Surrogate-model predictions for known or invented materials (not simulated directly):

With ML-HSE06, we obtain for BaSn$_4$P$_6$O$_{24}$ (R$\bar{3}$) a RI of 1.650. With ML-HSE06, we obtain for PtRaF$_6$ (P$\bar{3}$1c) a RI of 1.585. Calculations on VUCl$_2$O$_4$ (Cmcm) with ML-r2SCAN+rVV10 and HSE06 yield a RI of 1.96. Calculations on cubic sodium niobium oxide with ML-r2SCAN, of the electrons alone, at long wavelengths yield a RI of 2.32. Calculations on NdLi$_3$S$_3$ (R$\bar{3}$) with ML-r2SCAN, of the electrons alone, at long wavelengths yield a RI of 2.13. Calculations on ordered Cd$_{0.75}$Hg$_{0.25}$Te (P$\bar{4}$3m) with ML-HSEsol, of the electrons alone, at long wavelengths yield a RI of 2.82. Calculations on Bi$_2$FeScO$_6$ (P1) with ML-r2SCAN+U and HSE06 yield a RI of 2.31. Calculations on Ga$_2$NP (P$\bar{4}$m2) with ML-HSE06 yield a RI of 2.74.